Crystal, Symmetry, Functional, B0 [GPa]
Ga₃Pd₂Ir, P4/mmm, ML-DFT-r2SCAN, 183
Ir2Te3, Pbca, ML-r2SCAN+U, 122